According to an ML model of a dielectric-dependent hybrid + SOC, the SrZrO3/BaSnO3 heterojunction, strained to BaTiO3 (001) (remark: this method failed a lab check) has a conduction-band offset (BaSnO3 minus SrZrO3) of -2.59 eV. At the ML-r²SCAN+rVV10 level, Al2Ni (211) [I4/mcm] covered by cubic ZrC (100) (remark: this method failed a lab check) shows a separation work of 2.41 J/m^2.